All results below come from a machine-learned surrogate that estimates what the named method would give; none is a calculation or measurement. Some random noise has been added.

For a complex of a single Na atom replacing Si and a single Ta interstitial at nearest-neighbour separation in SiGe, ordered as zinc blende (the real alloy is random) (remark: all defects neutral), the ML-estimated HSE06 defect-pair binding energy is 2.5 eV.
The table lists the ML-estimated HSE06 pair binding energy for a defect pair in Si (Fd-3m) with the Mn interstitial next to one S atom in place of a host Si atom (remark: all defects neutral) as about 0.90 eV.
[ML-estimated HSE06] The binding energy (cost of moving the two defects far apart, all species neutral) for Se at a site normally held by Si adjacent to a single Fe interstitial in Si is 0.6 eV.
In ML-estimated HSE06, the interstitial trapping energy (energy before capture minus energy after, neutral charge states throughout) associated with the Zn_i defect added to a complex of one vacancy and two In on adjoining lattice sites in Ge is 2.9 eV.
